Ga32Sb16P15N [I-4, no. 82] | ML-DD-RSH-CAM with spin-orbit coupling | predicted band gap 1.0 eV